# A fitted model's guesses for materials that may not exist (not first-principles results)

intermetallic Mo2ZrCo4Ga4 (Immm) by ML-r2SCAN meta-GGA => Fermi-level spin polarization -2 %
Er7IrI12 (R-3) by ML-r2SCAN+rVV10 => gap to the next-higher conduction band 0.13 eV
film of cubic TbZn(110) on cubic Pd(111) by ML-r2SCAN+rVV10 => ΔΦ (film relative to the substrate) -1.67 eV
Y7ScMnNi3F32 (Cc) by ML-r2SCAN+U shifted to the HSE06 gap => birefringence Δn at 589 nm 0.0111
Rh3In2AlSr9O18 (C2) by ML-r2SCAN meta-GGA => hole polaron binding energy 270 meV
cubic perovskite SrRbF3, (1 1 0) face, from the bulk band edges by ML-HSE06 hybrid DFT => CBM depth below vacuum 0.82 eV
VZnTeO6 (P312) by ML-r2SCAN+U => estimated volume deformation potential of the minimum direct band gap 0.97 eV
V2NiAl (Ama2) by ML-r2SCAN meta-GGA => Poisson's ratio 0.277